Surrogate-model predictions

ML-estimated r2SCAN+rVV10 predicts that P63/mmc La(0001) on Pnma Cr3C(001) has a work of separation of 3.1 J/m².
ML-estimated r2SCAN+rVV10 predicts that Pmn21 Ag3PS4(100) on Pm-3m CsPbF3(100) has a work of separation of 0.5 J/m².
ML-estimated r2SCAN+rVV10 gives Cu3Al(100) (Pmmn)/Na2O(111) (Fm-3m) (remark: this method failed a lab check: work of separation) a work of separation of 0.5 J/m².
ML-estimated r2SCAN+rVV10 gives Ti8C5(01-12) (R-3m)/RuAl(100) (Pm-3m) a work of separation of 6.5 J/m².
ML-estimated r2SCAN+rVV10 predicts that Pnma TiSi(210) on P42/mnm MgTa2O6(101) (remark: this method failed a lab check: work of separation) has a work of separation of 1 J/m².
ML-estimated r2SCAN+rVV10 gives P21/c MoO2(010) on Pm-3m ScAl3(100) a work of separation of 2.6 J/m².
ML-estimated r2SCAN+rVV10 gives Nb4AlC3(0001) (P6_3/mmc)/Mo(110) (Im-3m) a work of separation of 5 J/m².
ML-estimated r2SCAN+rVV10 gives PtGe(011) (Pnma)/Mo3Ga(111) (Pm-3n) a work of separation of 3.8 J/m².
ML-estimated r2SCAN+rVV10 gives NbIr3(111) (Pm-3m)/PbI2(0001) (P6_3mc) (remark: this method failed a lab check: work of separation) a work of separation of 0.6 J/m².
ML-estimated r2SCAN+rVV10 gives P-3m1 TiTe2(0001) on P-1 Te3SeO8(001) (remark: this method failed a lab check: work of separation) a work of separation of 0.2 J/m².
ML-estimated r2SCAN+rVV10 gives RbHoO2(0001) (R-3m)/CsICl2(11-20) (R-3m) a work of separation of 0.3 J/m².
ML-estimated r2SCAN+rVV10 gives Zr3Al3C5(0001) (P6_3/mmc)/KH(100) (Fm-3m) (remark: this method failed a lab check: work of separation) a work of separation of 0.8 J/m².
ML-estimated r2SCAN+rVV10 gives P-3m1 MgCl2(0001) on P-3m1 Ge2Sb2Te5(0001) a work of separation of 0.2 J/m².
ML-estimated r2SCAN+rVV10 predicts that SrMg(110) (Pm-3m)/LaOCl(001) (P4/nmm) (remark: this method failed a lab check: work of separation) has a work of separation of 0.3 J/m².
ML-estimated r2SCAN+rVV10 gives NiAl(110) (Pm-3m)/InS(010) (Pnnm) (remark: this method failed a lab check: work of separation) a work of separation of 1.6 J/m².
ML-estimated r2SCAN+rVV10 predicts that IrAs3(100) (Im-3)/InAs(100) (F-43m) has a work of separation of 1.7 J/m².